Surrogate-model predictions for known or invented materials.

AuNbF6 (space group P-1, No. 2) by ML-r2SCAN+rVV10 (remark: without LO-TO splitting) => maximum zone-center phonon frequency (no LO-TO splitting) 705 cm-1
Zn2OF3 (space group Pm, No. 6) by ML-PBEsol+U (remark: without LO-TO splitting) => maximum zone-center phonon frequency (no LO-TO splitting) 824 cm-1
CsBiMoSe5 (space group P2_1, No. 4) by ML-DFT (r2SCAN) (remark: without LO-TO splitting) => maximum zone-center phonon frequency (no LO-TO splitting) 317 cm-1
BaCdS2 (space group Pnma, No. 62) by ML-r2SCAN+rVV10 (remark: without LO-TO splitting) => maximum zone-center phonon frequency (no LO-TO splitting) 326 cm-1
Ba2ZrO4 (space group I4/mmm, No. 139) by ML-DFT (r2SCAN) (remark: without LO-TO splitting) => maximum zone-center phonon frequency (no LO-TO splitting) 551 cm-1
BaNa2HfS4 (space group I222) by ML-r2SCAN+rVV10 (remark: without LO-TO splitting) => maximum zone-center phonon frequency (no LO-TO splitting) 372 cm-1
Ca3Cd3PdO8 (space group R-3m, No. 166) by ML-DFT (r2SCAN) (remark: without LO-TO splitting) => maximum zone-center phonon frequency (no LO-TO splitting) 534 cm-1
Ba3SnO5 (space group P4/mmm, No. 123) by ML-PBE0 (remark: without LO-TO splitting) => maximum zone-center phonon frequency (no LO-TO splitting) 699 cm-1